Output of a DFT surrogate for possibly hypothetical materials (not first-principles results):

The (150) surface of Zr2BeSi (Cmcm) was studied in ML-RPBE, where its O adsorption energy (RPBE) equals -2.7 eV.
the Al₂MnIr (10-10) surface (P6₃/m) was studied in an ML model of the study of adsorption in HSE06 (starting from r2SCAN's structures), where its energy of oxygen adsorption with the Heyd–Scuseria–Ernzerhof (HSE06) functional equals -1.4 eV.
Within an ML model of the study of adsorption in HSE06+D4 (starting from r2SCAN's structures), the IrY₆S₅ (31-1) surface (C2/m) is found to have an adsorption energy E_ads of CO calculated using HSE06 with the D4 dispersion correction of -2.1 eV.
The (001) surface of Mn4SiGe3 (Pmma) was studied in an ML model of the study of adsorption in HSE06+D4 (starting from r2SCAN's structures), where its ΔE_ads of S (HSE06-D4) equals -1.7 eV.
The (010) surface of Y2Ni2Zn (Cmmm) was studied in an ML model of the study of adsorption in HSE06 (starting from r2SCAN's structures), where its energy of chlorine adsorption with the Heyd–Scuseria–Ernzerhof (HSE06) functional equals -2.6 eV.
Within an ML model of the study of adsorption in HSE06 (starting from r2SCAN+rVV10's structures), the TiHgCs₂S₄ (011) surface (Fddd) is found to have an energy of hydrogen adsorption with the Heyd–Scuseria–Ernzerhof (HSE06) functional of 0.8 eV.
The (132) surface of La2SnTe7 (Cmmm) was studied in ML-RPBE, where its H adsorption energy (RPBE) equals 0.3 eV.
Within ML-RPBE, the (111) surface of CoB (Cmcm) is found to have a RPBE-calculated adsorption energy E_ads for OH of -0.3 eV.